formula  space group  case  method  ionization potential [eV]
Ba2PdO4  P21/c  (011) surface, from the bulk band edges  ML-r²SCAN+U  3.81
SrMoO₃(SeO₃)  P2₁/c, monoclinic  (111̄) face, from the bulk band edges  ML-HSE06  7.90
antimony oxysulfide (010)  P2₁/c, monoclinic  from the bulk band edges  ML-HSE06  5.80
sodium titanium phosphate (112̄0)  R3̄c, rhombohedral  from the bulk band edges  ML-r²SCAN  9.40